Cr5Si3 (I4/mcm); ML-r2SCAN; average linear thermal expansivity at T = 300 K 11.7 ppm/K
orthorhombic SnV2Mg (Cmcm, no. 63); ML-r²SCAN, quasi-harmonic to first order; α_V/3 at 300 K (r2SCAN) 13.7 ppm/K
rhombohedral GaLi3O3 (R-3, no. 148); ML-r2SCAN; average linear thermal expansivity at T = 300 K 15.7 ppm/K
tetragonal Ti2Mg2As2OF2 (I4/mmm, no. 139); ML-r2SCAN; average linear thermal expansivity at T = 300 K 12.6 ppm/K
Cs3KNa2Fe2F12 (Pn-3m); ML-r²SCAN, quasi-harmonic to first order; α_V/3 at 300 K (r2SCAN) 32.5 ppm/K
Rb2Ca3Al2F14 (I213); ML-r²SCAN+rVV10, quasi-harmonic to first order; α_V/3 at 300 K (r2SCAN) 18.3 ppm/K
orthorhombic InHgAu2 (Pmmn, no. 59); ML-r²SCAN, quasi-harmonic to first order; α_V/3 at 300 K (r2SCAN) 22.0 ppm/K
Gd5Ru2O12 (C2/m); ML-r²SCAN, quasi-harmonic to first order; α_V/3 at 300 K (r2SCAN) 6.5 ppm/K
cubic SnSr3O (Pm-3m, no. 221); ML-r²SCAN+rVV10; average linear thermal expansivity at T = 300 K 14.6 ppm/K
cubic TaAlCa2O6 (Fm-3m, no. 225); ML-r2SCAN; average linear thermal expansivity at T = 300 K 8.3 ppm/K
trigonal MoPt2O6 (P-3m1, no. 164); ML-r²SCAN, quasi-harmonic to first order; α_V/3 at 300 K (r2SCAN) 5.3 ppm/K
trigonal GeSi5C6 (P3m1, no. 156); ML-r2SCAN; average linear thermal expansivity at T = 300 K 2.4 ppm/K
tetragonal GaAsO4 (I4_1md, no. 109); ML-r²SCAN, quasi-harmonic to first order; α_V/3 at 300 K (r2SCAN) 7.0 ppm/K
cubic ZnAg2F4 (Fd-3m, no. 227); ML-r²SCAN+rVV10, quasi-harmonic to first order; α_V/3 at 300 K (r2SCAN) 14.7 ppm/K
orthorhombic WHfBaO6 (Pnnm, no. 58); ML-r2SCAN; average linear thermal expansivity at T = 300 K 7.2 ppm/K
C49 HfGe2; ML-r²SCAN, quasi-harmonic to first order; α_V/3 at 300 K (r2SCAN) 10.4 ppm/K